Machine-learning estimates for materials that may not exist.

We ran ML-r2SCAN meta-GGA on Al2 Sc1 Si3 [I4/mmm] and found that its ωp,max is 5.68 eV.
We ran ML-r2SCAN meta-GGA on Ba5Sr [P4/mmm] and found that its ωp,max is 2.05 eV.
When Sr1 Y4 Zn5 [P4/mmm] is calculated with ML-r2SCAN meta-GGA, the ωp,max is 3.90 eV.
When Co3 Si2 Sn8 Ta3 Zr3 [Imma] is calculated with ML-r2SCAN meta-GGA, the ωp,max is 2.51 eV.
We ran ML-r2SCAN+rVV10 on Al1 As4 B3 [P4/nmm] and found that its ωp,max is 2.56 eV.
We ran ML-r2SCAN meta-GGA on Ag2 La2 Zn1 [Pmm2] and found that its ωp,max is 3.80 eV.
When B1 Co3 Mn1 Y1 [P6/mmm] is calculated with ML-r2SCAN meta-GGA, the ωp,max is 2.79 eV.
We ran ML-r2SCAN meta-GGA on Ge1 Pt1 V6 [Cmmm] and found that its ωp,max is 2.97 eV.